# A fitted model's guesses for known or invented materials

* LiCoPO4 (Pnma), O vacancy: ML-HSE06 (remark: further charges may be stable) (0/-1) charge transition level above the VBM 4.48 eV
* MgSnP2 (I-42d), interstitial phosphorus: ML-HSE06 (remark: further charges may be stable) (0/-1) charge transition level above the VBM 1.37 eV
* CaB4S7 (Pmn21), substitutional cobalt on the boron site: ML-r²SCAN with HSE06 band edges (remark: further charges may be stable) (0/-1) charge transition level above the VBM 1.40 eV
* BaNb2O4 (Pbcm), O vacancy: ML-r²SCAN with HSE06 band edges (remark: further charges may be stable) (0/-1) charge transition level above the VBM 1.14 eV
* Ag2InGaS4 (I-4), silver vacancy: ML-DD-RSH-CAM (remark: further charges may be stable) (0/-1) charge transition level above the VBM 0.13 eV
* Lu2Si2O7 (C2/m), In on Lu's site: ML-HSE06 (remark: further charges may be stable) (0/-1) charge transition level above the VBM 5.46 eV
* BaZn2As2 (Pnma), substitutional lithium on the zinc site: ML-HSE06 (remark: further charges may be stable) (0/-1) charge transition level above the VBM 0.02 eV
* Sr3CrN3 (Cmcm), substitutional carbon on the nitrogen site: ML-HSE06 (remark: further charges may be stable) (0/-1) charge transition level above the VBM 0.92 eV
* Ag2BeGeS4 (I-4), beryllium antisite on the germanium site: ML-HSE06 (remark: further charges may be stable) (0/-1) charge transition level above the VBM 0.55 eV
* chalcopyrite MgGeAs2, substitutional chromium on the germanium site: ML-r²SCAN with HSE06 band edges (remark: further charges may be stable) (0/-1) charge transition level above the VBM 0.94 eV
* CsSbClF3 (P-1), fluorine vacancy: ML-HSE06 (remark: further charges may be stable) (0/-1) charge transition level above the VBM 3.42 eV
* Sc2S3 (C2/m), Fe on Sc's site: ML-r²SCAN with HSE06 band edges (remark: further charges may be stable) (0/-1) charge transition level above the VBM 1.25 eV
* Sr5Sb4 (Cmce), substitutional oxygen on the antimony site: ML-HSE06 (remark: further charges may be stable) (0/-1) charge transition level above the VBM 0.31 eV
* Ba2GeTe2Se2 (P21/m), substitutional nitrogen on the selenium site: ML-DD-RSH-CAM (remark: further charges may be stable) (0/-1) charge transition level above the VBM 0.70 eV
* MgZnSe2 (R3m), substitutional lithium on the magnesium site: ML-r²SCAN+rVV10 with HSE06 band edges (remark: further charges may be stable) (0/-1) charge transition level above the VBM 0.58 eV
* GaTeCl (Pnnm), chlorine vacancy: ML-r²SCAN+rVV10 with HSE06 band edges (remark: further charges may be stable) (0/-1) charge transition level above the VBM 1.66 eV
* Ag2BeSiS4 (I-42m), beryllium antisite on the silver site: ML-HSE06 (remark: further charges may be stable) (0/-1) charge transition level above the VBM 2.61 eV
* Ba3ZnNb2O9 (P-3m1), substitutional gold on the zinc site: ML-r²SCAN with HSE06 band edges (remark: further charges may be stable) (0/-1) charge transition level above the VBM 3.08 eV
* Ba2ZnGe2O7 (P-421m), Fe on Zn's site: ML-HSE06 (remark: further charges may be stable) (0/-1) charge transition level above the VBM 5.08 eV
* YPO4 (I41/amd), substitutional nickel on the yttrium site: ML-HSE06 (remark: further charges may be stable) (0/-1) charge transition level above the VBM 0.77 eV
* Mg2ZnSeS2 (Cmc21), Fe on Mg's site: ML-HSE06 (remark: further charges may be stable) (0/-1) charge transition level above the VBM 3.44 eV
* BeGeN2 (Pc), N vacancy: ML-HSE06 (remark: further charges may be stable) (0/-1) charge transition level above the VBM 3.72 eV
* Cs7SiAs7S15 (P1), arsenic vacancy: ML-HSE06 (remark: further charges may be stable) (0/-1) charge transition level above the VBM 1.15 eV
* C2Se2SO (Cm), substitutional aluminum on the carbon site: ML-HSE06 (remark: further charges may be stable) (0/-1) charge transition level above the VBM 0.97 eV
* BaLaF5 (P212121), substitutional sulfur on the fluorine site: ML-HSE06 (remark: further charges may be stable) (0/-1) charge transition level above the VBM 4.15 eV
* Ga8SbP7 (F-43m), interstitial P: ML-r²SCAN with HSE06 band edges (remark: further charges may be stable) (0/-1) charge transition level above the VBM 0.78 eV
* Mg3N2 (R-3), nitrogen vacancy: ML-r²SCAN with HSE06 band edges (remark: further charges may be stable) (0/-1) charge transition level above the VBM 2.94 eV
* Ag4GeO4 (P42/n), interstitial O: ML-r²SCAN with HSE06 band edges (remark: further charges may be stable) (0/-1) charge transition level above the VBM 1.14 eV
* Li3Mg2PaSe6 (C2/m), protactinium vacancy: ML-HSE06 (remark: further charges may be stable) (0/-1) charge transition level above the VBM 1.14 eV
* SrCa5O6 (C2/m), substitutional carbon on the oxygen site: ML-HSE06 (remark: further charges may be stable) (0/-1) charge transition level above the VBM 3.34 eV
* TiO2 (P21/c), substitutional niobium on the titanium site: ML-PBE0 (remark: further charges may be stable) (0/-1) charge transition level above the VBM 3.83 eV
* CsH2PO4 (P21/m), hydrogen vacancy: ML-r²SCAN with HSE06 band edges (remark: further charges may be stable) (0/-1) charge transition level above the VBM 2.19 eV